Learned estimates of DFT results for possibly hypothetical materials.

Compound	Method	Remark	Φ_Bn [eV]
P213 FeSi(100) contacted by P63/mmc Ru(10-11)	ML-r2SCAN+rVV10 with HSE06 band edges	this method failed a lab check	0.81
R-3m CaCN2(11-20) contacted by P-6m2 TaN(10-10), fit 2	ML-r2SCAN+rVV10 with HSE06 band edges	this method failed a lab check	3.36
P21/c As2S3(010) contacted by Fm-3m Cu(111)	ML-r2SCAN+rVV10 with HSE06 band edges	this method failed a lab check	1.25
R-3 Y6WO12(10-11) contacted by P-62m TaN(10-10)	ML-r2SCAN+rVV10 with HSE06 band edges	this method failed a lab check	0.48
P-4m2 InGaP2(100) [zincblende (110)] contacted by I41/amd Sn(110)	ML-r2SCAN+rVV10 with HSE06 band edges	this method failed a lab check	1.00
I4/mmm Ba2PbO4(001) contacted by Fddd TiSi2(111)	ML-r2SCAN+rVV10 with HSE06 band edges	this method failed a lab check	-0.19
P63/m Si3N4(10-10) contacted by Pm-3m FeCo(110)	ML-r2SCAN+rVV10 with HSE06 band edges	this method failed a lab check	3.74
Fm-3m LaP(100) contacted by Pnnm NiSb2(101), fit 2	ML-r2SCAN+rVV10 with HSE06 band edges	this method failed a lab check	-0.30
P4/nmm BaHI(001) contacted by Fm-3m VH2(111)	ML-r2SCAN+rVV10 with HSE06 band edges	this method failed a lab check	1.58
Fm-3m ErAs(100) on P21/c Ca3WO6(010)	ML-r2SCAN+rVV10 with HSE06 band edges	this method failed a lab check; 4f levels left out	0.61
P3121 Te(10-10) contacted by P-6m2 MoC(10-10), fit 2	ML-r2SCAN+rVV10 with HSE06 band edges	this method failed a lab check	0.37
C2/m TaSb2(001) on C2/c NdB3O6(10-1)	ML-r2SCAN+rVV10 with HSE06 band edges	this method failed a lab check; 4f levels left out	2.85